Approximate values from a learned model for possibly hypothetical materials (not calculations)

With ML-DFT (r2SCAN), we obtain for the manganese zirconium oxide MnZr7O16 (P21/m, No. 11) a predicted band gap of 2.1 eV.
With ML-DFT (r2SCAN), we obtain for CaPt5Sb2 (I4/mmm) a predicted band gap of 0.0 eV.